Surrogate-model predictions

With estimated r²SCAN+rVV10, we obtain for a SiTe$_2$(10-10)/ZnSiO$_3$(110) stack (remark: this method failed a lab check: work of separation) a work of separation of 0.33 J/m². Calculations on a Cr$_3$Si(110)/RbCl(100) stack with estimated r²SCAN+rVV10 (remark: this method failed a lab check: work of separation) yield a work of separation of 0.58 J/m².